Estimates, from a fitted model

We take the ML-estimated bandgap of Hf0.83Sn0.15Ge0.85Te4 to be 0.65 electronvolts.

It is well established that the ML-estimated atomic volume of CuNa4SO6 is 11.93 Å³.

cubic Ta3Y2O (P4_132)? ML-estimated highest phonon frequency is 420 cm⁻¹.

TiNb2Co4O11; ML-estimated bulk modulus B; 220 GPa

The room-temperature ML-estimated Debye temperature of Nb2AsB0.44C0.56 is 427 K.

At ambient conditions the ML-estimated volume per atom V₀ of CsNa2Ti4H5OF2 is 11.8 Å³.

Recall: the ML-estimated band gap E_g of AgSbAs1.2P0.8S6 is 1.77 eV.

Datasheet — Mg0.51Ho0.001Mo1.489O4
ML-estimated point of fusion ........ 1177 K